Properties predicted by machine learning for materials that may not exist

[ML-DFT (r2SCAN)] tetragonal Sc₅Rh₄Si₁₀ in P4/mbm: plasma frequency = 2.84 eV
[ML-DFT (r2SCAN)] TaNi4Mo5 in P4/mmm: plasma frequency = 5.10 eV
[ML-DFT (r2SCAN)] tetragonal Y₂MoRh₄Ge₃ in P4̄m2: plasma frequency = 2.44 eV
[ML-DFT (r2SCAN)] AgCdInPo3 in C2221: plasma frequency = 0.52 eV
[ML-DFT (r2SCAN)] tetragonal SrPd₃Ge in P4mm: plasma frequency = 4.01 eV
[ML-r2SCAN, from the Fermi surface] monoclinic SrNb₄O₈ in Cm: mean plasma frequency = 1.71 eV
[ML-DFT (r2SCAN)] orthorhombic Sm₅Ag₈In₃ in Pmm2: plasma frequency = 3.24 eV
[ML-DFT (r2SCAN)] cubic HoCu₄Au in F4̄3m: plasma frequency = 3.70 eV
[ML-r2SCAN+rVV10] Zn2AuSnTe4 in I-42m: plasma frequency = 2.17 eV
[ML-r2SCAN+rVV10] trigonal Co₂Ni₃Te₁₅ in P3̄1m: plasma frequency = 3.42 eV
[ML-r2SCAN+rVV10] monoclinic CoPt₃Te₈ in C2/m: plasma frequency = 3.52 eV
[ML-DFT (r2SCAN)] orthorhombic MgAl₇Sn₅ in Imm2: plasma frequency = 5.79 eV